Estimates, from a fitted model

Columns: ML-estimated bulk modulus B [GPa]; ML-estimated Debye temperature [K]; ML-estimated formation enthalpy [eV/atom]; ML-estimated atomic volume [Å³/atom]
La3Mg3Se2O14: 100 440 -2.6 13.11
Sr2EuNbO6 [P21/c]: 130 410 -3.3 14.30
Ta2W3B15S15: 110 440 -0.61 13.90
Sr2La2O2S3: 65 280 -2.9 22.8
monoclinic KInSi2Te6 [C2/c]: 20 150 -0.45 33.6
NaMgTl3Sb3F21: 23 200 -2.5 16.14
NaLaI4: 15 120 -1.6 40.7
P0.7B6Se0.3: 170 1100 -0.33 9.05
Ti2HoC0.24N0.76: 130 400 -1.0 16.22
SnPS: 36 250 -0.35 22.7
TeAgP2H2CS8: 15 180 -0.18 21.4
AuSCl0.96I0.04O3: 17 160 -0.8 17.91
Nb0.1Sb1.9O5: 140 460 -1.6 12.08
Ba2O: 16 120 -1.9 41.3
Fe0.69Mg1.31SiO4: 140 650 -2.9 10.53
Fe0.49Mn0.51: 130 450 -0.03 11.99